Estimates for ideal, clean interfaces

Calculations on Be(0001)/TaB(101) with ML-predicted r2SCAN+rVV10 (remark: this method has passed no lab check, and failed one on pairs that react) yield a work of separation (WoS) of 3.35 J/m2.
Calculations on Pd(001)/PbWO4(101) with ML-predicted r2SCAN+rVV10 (remark: this method failed a lab check: a work of adhesion's change between two substrates) yield a work of separation (WoS) of 0.91 J/m2.
Calculations on Fm-3m ScSb(100) on P6/mmm YCu5(0001) with ML-predicted r2SCAN+rVV10 yield a work of interfacial separation of 2.09 J/m2.
With ML-predicted r2SCAN+rVV10, we obtain for Pm-3m ZrIr3(111) on Pm-3m TiRu(111) a work of interfacial separation of 4.41 J/m2.
Calculations on Fm-3m PtSn2(111) on P63/mcm Zr5Si3(0001) with ML-predicted r2SCAN+rVV10 yield a work of interfacial separation of 2.95 J/m2.
Calculations on a tetragonal MnIr(112)/tetragonal NbAs(103) junction with ML-predicted r2SCAN+rVV10 yield a work of interfacial separation of 2.99 J/m2.
With ML-predicted r2SCAN+rVV10, we obtain for P-3m1 PtSe2(0001) on P42/m La2Pd2O5(100) (remark: this method failed a lab check: work of separation) a work of interfacial separation of 0.47 J/m2.
Calculations on a cubic ZrO2(111)/tetragonal YPO4(100) junction with ML-predicted r2SCAN+rVV10 yield a work of interfacial separation of 1.26 J/m2.
Calculations on P63/mmc Ti2AlC(0001) on Cmcm ZrGe2(010) with ML-predicted r2SCAN+rVV10 yield a work of interfacial separation of 4.92 J/m2.
Calculations on a fcc Pb(111)/tetragonal Sn(100) junction with ML-predicted r2SCAN+rVV10 yield a work of interfacial separation of 0.97 J/m2.
With ML-predicted r2SCAN+rVV10, we obtain for a tetragonal HfO2(001)/orthorhombic InI(010) junction a work of interfacial separation of 0.33 J/m2.
Calculations on Pnnm PtGe2(110) on F-43m HoAuSn(110) with ML-predicted r2SCAN+rVV10 (remark: this method failed a lab check: work of separation) yield a work of interfacial separation of 1.94 J/m2.